Estimated by a model fitted to DFT

{"compound": "film of cubic CoSi (110) on cubic YbHg (110)", "method": "surrogate r2SCAN+rVV10", "ideal work of separation (W_sep) [J/m2]": 2.5}
{"compound": "film of rhombohedral Bi4Se3 (0001) on hexagonal MoN (11-20)", "method": "surrogate r2SCAN+rVV10", "ideal work of separation (W_sep) [J/m2]": 1.7}
{"compound": "film of orthorhombic InPO4 (011) on ferroelectric orthorhombic ZrO2 (100)", "method": "surrogate r2SCAN+rVV10", "ideal work of separation (W_sep) [J/m2]": 1.6}
{"compound": "film of tetragonal Zr2Si (101) on cubic LaPd3 (100)", "method": "surrogate r2SCAN+rVV10", "ideal work of separation (W_sep) [J/m2]": 3.9}
{"compound": "film of rhombohedral CsICl2 (01-12) on rhombohedral Ba2BiSbO6 (0001)", "method": "surrogate r2SCAN+rVV10", "ideal work of separation (W_sep) [J/m2]": 0.3}
{"compound": "film of CrB-type TaB (010) on pyrochlore Gd2Ti2O7 (100)", "method": "surrogate r2SCAN+rVV10", "remark": "this method failed a lab check: work of separation", "ideal work of separation (W_sep) [J/m2]": 2.2}
{"compound": "film of hexagonal VP (10-10) on zircon-type HfSiO4 (100)", "method": "surrogate r2SCAN+rVV10", "remark": "this method failed a lab check: work of separation", "ideal work of separation (W_sep) [J/m2]": 0.9}
{"compound": "film of CsCl-type TbZn (110) on cubic Ag3PO4 (110)", "method": "surrogate r2SCAN+rVV10", "remark": "this method failed a lab check: work of separation", "ideal work of separation (W_sep) [J/m2]": 3.1}
{"compound": "film of bcc Na (100) on tetragonal TaAs (101)", "method": "surrogate r2SCAN+rVV10", "ideal work of separation (W_sep) [J/m2]": 1.5}
{"compound": "film of cubic LaMg (110) on hexagonal Ho (10-10)", "method": "surrogate r2SCAN+rVV10", "ideal work of separation (W_sep) [J/m2]": 1.9}
{"compound": "film of orthorhombic SrCaSn (100) on cubic Li2S (111)", "method": "surrogate r2SCAN+rVV10", "ideal work of separation (W_sep) [J/m2]": 0.6}
{"compound": "Pm-3m ScPt3(110) on Pnma SrSnO3(001)", "method": "surrogate r2SCAN+rVV10", "remark": "this method failed a lab check: work of separation", "ideal work of separation (W_sep) [J/m2]": 2.3}